Calculated results with some random noise added

Q: What does approximate HSE06 give for the 1NN complex of Y substituting for Hf with Si occupying one Hf site in HfO2 [Pca21]?
A: The Fermi-level-dependent binding energy at the conduction band's bottom is -0.09 eV.

Task: estimate the approximate HSE06 result for one P atom in place of a host Si atom paired with the N-on-O substitution at nearest-neighbour distance in alpha-quartz SiO2.
Answer: neutral binding energy 5.22 eV

Task: estimate the approximate HSE06 result for the Ga_Hf-La_Hf pair in HfZrO4 [Pc] (an ordered alloy) (remark: the host may rearrange around Ga_Hf–La_Hf(0)).
Answer: binding energy of the neutral pair 1.42 eV

Task: estimate the approximate HSE06 result for an extra H atom between lattice sites and Si at a site normally held by B on neighbouring sites in cubic BN.
Answer: pair binding energy (Si_B(+1) + H_i(+1) → Si_B–H_i(+2)) -0.2 eV

Q: What does approximate HSE06 give for selenium in place of one arsenic atom next to a hydrogen interstitial in zinc-blende GaAs [F-43m]?
A: The defect-pair binding energy for Se_As(+1) + H_i(-1) → Se_As–H_i(0) is 1.24 eV.

Task: estimate the approximate HSE06 result for a complex of C at an O site and Sc substituting for Zr in baddeleyite (ZrO2).
Answer: binding energy for C_O(-2) + Sc_Zr(-1) → C_O–Sc_Zr(-3) -1.03 eV